Estimates from a network trained on simulations for materials that may not exist (not simulated directly).

1. HfRhAs (Pnma), (201) surface: ML-r2SCAN surface energy 1.67 J/m2